Surrogate-model predictions

Task: estimate the ML-estimated r2SCAN+rVV10 result for the monoclinic MoO₂(010)/TiGe₂(010) interface.
Answer: work per unit area to separate the interface into two free surfaces 2.02 J m-2

Task: estimate the ML-estimated r2SCAN+rVV10 result for the Zr₂Ni(110)/Nb₅Se₄(110) interface.
Answer: work per unit area to separate the interface into two free surfaces 2.34 J m-2

Task: estimate the ML-estimated r2SCAN+rVV10 result for the ZrSi₂(010)/HfMo₂(110) interface.
Answer: work per unit area to separate the interface into two free surfaces 4.9 J m-2

Task: estimate the ML-estimated r2SCAN+rVV10 result for the IrSi(011)/ScB₂(112̄0) interface.
Answer: work per unit area to separate the interface into two free surfaces 4.78 J m-2

Q: What does ML-estimated r2SCAN+rVV10 give for Fm-3m SrSe(100) on I-4 Cu2ZnGeTe4(100)?
A: The work per unit area to separate the interface into two free surfaces is 0.32 J m-2.

Q: What does ML-estimated r2SCAN+rVV10 give for the Cu(100)/Ta₅N₆(101̄0) interface?
A: The work per unit area to separate the interface into two free surfaces is 3.6 J m-2.

Q: What does ML-estimated r2SCAN+rVV10 give for P213 PdGa(100) on Pm-3m Ba3SnO(100)?
A: The work per unit area to separate the interface into two free surfaces is 1.65 J m-2.

Task: estimate the ML-estimated r2SCAN+rVV10 result for Pnma NiGe(011) on P4/mmm TaRu(111).
Answer: work per unit area to separate the interface into two free surfaces 3.87 J m-2

Task: estimate the ML-estimated r2SCAN+rVV10 result for P-43m Cu3TaTe4(110) on Ama2 Sr2GeSe4(010).
Answer: work per unit area to separate the interface into two free surfaces 0.64 J m-2

Q: What does ML-estimated r2SCAN+rVV10 give for the Ni₃Se₂(101̄1)/CoSi(110) interface?
A: The work per unit area to separate the interface into two free surfaces is 1.77 J m-2.

Task: estimate the ML-estimated r2SCAN+rVV10 result for Fm-3m InTe(100) on Pnma PtSi(011).
Answer: work per unit area to separate the interface into two free surfaces 1.08 J m-2

Q: What does ML-estimated r2SCAN+rVV10 give for the NbP(101)/Co₂FeAl(110) interface?
A: The work per unit area to separate the interface into two free surfaces is 3.51 J m-2.